Estimates, from a fitted model

Table. ML-estimated atomic volume [Å³].
NaTiSi2Ni2O8F, 11.1
BaSrTe2O7, 15.1
Tb16N4Br23, 27
Ag2As2SnS6, 22
Sr3.8Ca0.2MoN4O, 17.6
Cs2Co3P4O14, 15.1
BiH7Cs4SCl2O2, 22
Sr2FeH6, 11.4
BaLa2Se4 (Pnma), 29
NaFeH4Cl3O2, 14.1
I2MoO8Pb, 15.2
K1.95MgIn1.05S4, 27
CuGd2O12Se2, 14.2
Ca2BrN, 20
TiLi8C2NOCl5, 15.6
TlPb3Se3, 30